- Y(10-10)/single-layer MoSSe (S side down) junction: ML-r²SCAN+rVV10 unrelaxed interfacial cleavage energy 3.0 J/m²
- monolayer GeSe on MoSi2(110): ML-r²SCAN+rVV10 unrelaxed interfacial cleavage energy 1.4 J/m²